Surrogate-model predictions

estimated HSE06 run on monoclinic ZrO2, one Sr atom in place of a host Zr atom and one Zr atom in an interstitial position side by side finished: neutral-state association energy = 7.45 eV
ML-predicted HSE06 run on 4H-SiC, Mg_C substitutional defect adjacent to Li at an interstitial site (remark: shallow levels aren't counted) finished: thermodynamic charge transition level (0/-1) from the valence band = 1.48 eV
surrogate HSE06 run on cubic BN, phosphorus at a boron site next to silicon in place of one boron atom finished: binding energy for E_F pinned at the conduction band's bottom = 1.75 eV
estimated HSE06 run on 2H-WS2, Be_i defect immediately neighbouring the B_W substitutional defect finished: binding energy of the pair in charge state 0 = 2.8 eV
ML-estimated HSE06 run on 2H-MoS2, Mg-on-Mo substitution in the first coordination shell of interstitial Na finished: binding energy for all-neutral constituents = 1.82 eV
ML-predicted HSE06 run on In0.5Ga0.5As, with In and Ga in alternate (001) planes (the real alloy is mostly random), W_In substitutional defect and a single Ge atom replacing Ga on neighbouring sites finished: binding energy with the Fermi level at mid-gap = -0.24 eV
ML-HSE06 run on β-Si3N4, substitutional Cd on the Si site directly beside one C atom in place of a host Si atom (remark: shallow levels aren't counted) finished: -1/-2 level, VBM-referenced = 2 eV
surrogate r2SCAN run on Si in Fd-3m, interstitial Au diffusion, diamond-cubic, charge -1 finished: rate-limiting migration barrier = 0.66 eV